Rough figures, taken from calculations and perturbed at random.

Approximate DFT-HSE06 predicts the binding energy (positive if they attract) (between neutral defects) for a Cl-on-O substitution paired with a Ge-on-Zr substitution in baddeleyite (ZrO$_{2}$) to be about 2.52 eV.
In the approximate DFT-HSE06 description of Sr on Hf's site next to Sr on Hf's site in HfZrO4 (Pc, an ordered alloy) (remark: the host may rearrange around Sr_Hf–Sr_Hf(0)), the binding energy (positive if they attract) (between neutral defects) is about 0.82 eV.
Note that the approximate DFT-HSE06 binding energy (positive if they attract) (between neutral defects) for a B-on-Ga substitution paired with a Mg-on-Ga substitution in zinc-blende GaAs is 0.40 eV.
For the binding energy (positive if they attract) (between neutral defects) for F on O's site next to a vacancy of Sn in alpha-SnO (P4/nmm), the approximate DFT-HSE06 value is about 2.5 eV.
In this work, the binding energy (positive if they attract) (between neutral defects) for a F-on-O substitution paired with a vacancy on the La sublattice in hexagonal La$_{2}$O$_{3}$ (P$\bar{3}$m1) (remark: the host may rearrange around F_O–v_La(0); F_O–v_La can rearrange into a lower defect; a level of F_O(0) may be missing; the host may rearrange around v_La(0)) at the approximate DFT-HSE06 level is 4.62 eV.
When a N-on-As substitution paired with a Se-on-As substitution in zinc-blende GaAs is treated with approximate DFT-HSE06, the binding energy (positive if they attract) (between neutral defects) is about -0.37 eV.
The approximate DFT-HSE06 number for the binding energy (positive if they attract) (between neutral defects) of a B-on-Si substitution paired with an Y-on-Hf substitution in tetragonal HfSiO$_{4}$ (I4$_{1}$/amd) is about 1.03 eV.
For the binding energy (positive if they attract) (between neutral defects) of Sn on In's site next to interstitial H in InGaZnO4 (P2/m, an ordered alloy), approximate DFT-HSE06 yields about -0.25 eV.
For the binding energy (positive if they attract) (between neutral defects) for a Mg-on-Al substitution paired with a N-on-O substitution in θ-Al$_{2}$O$_{3}$ (C2/m), the approximate DFT-HSE06 value is about 1.10 eV.
